Machine-learning estimates, not calculations

Crystal, Space group, Case, Theory, Kinetic barrier to long-range diffusion [eV]
GaAs, F-43m, "mobile interstitial Sn carrying total charge +1, zinc-blende", surrogate HSE06, 1.05